These calculated values have been blurred a little, so none is exact.

Estimated metastable acceptor level (0/-) above Ev for a complex of a Zr vacancy defect and a W-on-Hf substitution in HfZrO4 (HZO) (Pc, an ordered alloy) (remark: a level of W_Hf–v_Zr may be missing) (approximate r2SCAN): 1.33 eV.
If approximate r2SCAN is used for a complex of a C-on-O substitution and a C-on-O substitution in HfZrO4 (HZO) (Pc, an ordered alloy) (remark: a level of C_O–C_O may be missing), the resulting metastable triple acceptor level (2-/3-) above Ev is 4.94 eV.
Property: metastable double acceptor level (-/2-) above Ev; system: a complex of the O self-interstitial and a La-on-Al substitution in alpha-alumina (R-3c); approximate HSE06 value: about 3.83 eV.
For a complex of a Te vacancy defect and a Cl-on-Te substitution in ZnTe (zinc telluride) (remark: Cl_Te–v_Te(0) can rearrange into a lower defect; the host may rearrange around Cl_Te–v_Te(0); the host may rearrange around Cl_Te–v_Te(-1)), approximate HSE06 gives the metastable acceptor level (0/-) above Ev as about 0.98 eV.
For interstitial Si in diamond cubic Si (Fd-3m), we find the approximate r2SCAN metastable double donor level (2+/+) above Ev to be about 0.2 eV.
The approximate r2SCAN metastable triple donor level (3+/2+) above Ev for a complex of a Si-on-Ga substitution and a F-on-N substitution in GaN (gallium nitride) is 1.50 eV.
With the approximate r2SCAN functional, the metastable acceptor level (0/-) above Ev for a complex of an In vacancy defect and a Sn-on-Ga substitution in InGaZnO4 (IGZO) (P2/m, an ordered alloy) (remark: Sn_Ga–v_In(0) can rearrange into a lower defect; Sn_Ga–v_In(-1) can rearrange into a lower defect; Sn_Ga–v_In can rearrange into a lower defect) works out to about -0.43 eV.
Next is O on P's site next to S on P's site in zinc-blende InP (F-43m) (remark: the host may rearrange around O_P–S_P(0)), where approximate r2SCAN puts the metastable donor level (+/0) above Ev at about 0.5 eV.
Approximate r2SCAN puts the metastable acceptor level (0/-) above Ev for a complex of a Ta-on-Zr substitution and a Mg-on-Zr substitution in monoclinic zirconia at about -0.15 eV.
We consider Al on Y's site next to Ge on Y's site in cubic Y2O3 (Ia-3), for which the approximate HSE06 metastable donor level (+/0) above Ev is about 4.13 eV.
With approximate r2SCAN, the metastable double acceptor level (-/2-) above Ev for a complex of a Ti-on-Hf substitution and a C-on-O substitution in HfZrO4 (HZO) (Pc, an ordered alloy) is 2.1 eV.
Approximate HSE06 metastable donor level (+/0) above Ev for a Ge-on-Al substitution in AlN (aluminum nitride): about 5.3 eV.
Within approximate r2SCAN, the metastable transition level (5+/4+) above Ev for a complex of a N-on-O substitution and a C-on-O substitution in monoclinic hafnium oxide (P21/c) (remark: the host may rearrange around C_O–N_O(+5); a level of C_O–N_O may be missing) comes to 2.15 eV.
Evaluating the metastable double donor level (2+/+) above Ev for a complex of a Ga-on-Si substitution and a C-on-O substitution in quartz (silica) (P3221) (remark: C_O–Ga_Si(+1) has rearranged away from the named sites; C_O–Ga_Si can rearrange into a lower defect) with approximate HSE06 gives about 1.1 eV.
For a complex of a W-on-Hf substitution and a N-on-O substitution in HfZrO4 (HZO) (Pc, an ordered alloy) (remark: a level of N_O–W_Hf may be missing), the metastable double acceptor level (-/2-) above Ev expected from approximate PBE0 is 5.55 eV.
